Rough figures, taken from calculations and perturbed at random

The Zn_Al–Zr_Al center in sapphire (Al2O3) was studied in approximate HSE06, where its (0/-) thermodynamic transition level above the valence band edge equals 6.81 eV.

Within approximate HSE06, the Na_Cu–Zn_Cu center in Cu2O (space group Pn-3m, #224) is found to have a pairing energy (isolated defects minus complex) for Na_Cu[0] + Zn_Cu[-] -> (Na_Cu-Zn_Cu)[-] of 0.13 eV.

The Be_Al–Be_Al center in zincblende AlAs was studied in approximate HSE06, where its pairing energy (isolated defects minus complex) for neutral pair from neutral constituents equals 0.54 eV.

Within approximate HSE06, the N_O–Ti_Hf center in HfZrO4 (space group Pc, #7) (ordered alloy) (remark: the host may rearrange around N_O–Ti_Hf(+5); the host may rearrange around N_O(+5); N_O(+5) may not be converged) is found to have a pairing energy (isolated defects minus complex) for N_O[5+] + Ti_Hf[0] -> (N_O-Ti_Hf)[5+] of 1.17 eV.

The C_O–F_O center in HfO2 (space group Pca21, #29) was studied in approximate HSE06, where its pairing energy (isolated defects minus complex) for C_O[2-] + F_O[+] -> (C_O-F_O)[-] equals 0.81 eV.

Within approximate HSE06, the As_Si–Cl_C center in 4H-SiC is found to have a (0/-) thermodynamic transition level above the valence band edge of 3.01 eV.

Within approximate HSE06, the N_O–Va_O center in rhombohedral LaAlO3 is found to have a (0/-) thermodynamic transition level above the valence band edge of 3.81 eV.

Mn on Ga's site next to interstitial Be in wurtzite GaN (space group P63mc) was studied in approximate HSE06, where its (2+/+) thermodynamic transition level above the valence band edge equals 0.72 eV.